# Predictions of a model fitted to DFT for real and hypothetical materials (not calculations)

At the ML model of the study of adsorption in HSE06+D4 (starting from r2SCAN's structures) level, an ordered Mg0.2Zn0.8O(001) slab in P2_1, #4 shows an energy of adsorption of fluorine from D4-corrected HSE06 of 1.39 eV. According to ML-r2SCAN+D3, Se0.6As0.31Ge0.09 glass (remark: a learned potential made the glass) has an E_form of -0.06 eV per atom. At the ML-r2SCAN with HSE06's shift level, hafnium aluminum oxynitride glass (Hf0.67Al0.33O1.523N0.208) (remark: a learned potential made the glass; this method failed a lab check) shows a predicted Tauc optical gap of 4.46 eV. At the ML-r²SCAN level, Cs3Bi2(CO3)3Br in C2/m, #12 shows an electron band mass of 1.12 m0.